Predictions of a model fitted to DFT for possibly hypothetical materials (not first-principles results).

ML-r2SCAN with HSE06 band edges gives the Cl_O defect in monoclinic Pb2(SO4)F2 (space group C2/c, No. 15) (remark: further charges may be stable) a transition level ε(+/0) measured from the VBM of 2.6 eV.
ML-r2SCAN with HSE06 band edges gives the S_i defect in orthorhombic Cd2SeS (space group Pna21, No. 33) (remark: further charges may be stable) a transition level ε(+/0) measured from the VBM of 0.5 eV.
ML-DD-RSH-CAM gives the Sr_Zn defect in double perovskite Sr2ZnWO6 (space group P21/c, No. 14) (remark: further charges may be stable) a transition level ε(+/0) measured from the VBM of 1.5 eV.
ML-r2SCAN with HSE06 band edges predicts that the Pd_i defect in orthorhombic Sb2Pd3Se8 (space group Pbam, No. 55) (remark: further charges may be stable) has a transition level ε(+/0) measured from the VBM of 0.5 eV.
ML-HSE06 gives the B_Ag defect in monoclinic Ag2B2SeS3 (space group C2, No. 5) (remark: further charges may be stable) a transition level ε(+/0) measured from the VBM of 1.3 eV.
ML-HSE06 gives the Li_Mg defect in rhombohedral MgCO3 (space group R-3c, No. 167) (remark: further charges may be stable) a transition level ε(+/0) measured from the VBM of 0.2 eV.
ML-r2SCAN with HSE06 band edges predicts that S vacancy in CoZn2Si2S7 (space group P-6m2) (remark: further charges may be stable) has a transition level ε(+/0) measured from the VBM of 0.7 eV.
ML-r2SCAN with HSE06 band edges predicts that the F_O defect in monoclinic In7GaO12 (space group C2/c, No. 15) (remark: further charges may be stable) has a transition level ε(+/0) measured from the VBM of 2.6 eV.
ML-HSE06 gives the Vac_F defect in trigonal SmF3 (space group P-3c1, No. 165) (remark: further charges may be stable; 4f levels left out) a transition level ε(+/0) measured from the VBM of 7.7 eV.
ML-r2SCAN with HSE06 band edges gives the F_S defect in monoclinic Cu2HgIn2S5 (space group Cm, No. 8) (remark: further charges may be stable) a transition level ε(+/0) measured from the VBM of 0.7 eV.
ML-HSE06 gives the Mo_O defect in tetragonal Ba3Y2O6 (space group I4/mmm, No. 139) (remark: further charges may be stable) a transition level ε(+/0) measured from the VBM of 2.9 eV.
ML-r2SCAN with HSE06 band edges predicts that N on O's site in Ca2MgO3 (space group P-3m1) (remark: further charges may be stable) has a transition level ε(+/0) measured from the VBM of 1.2 eV.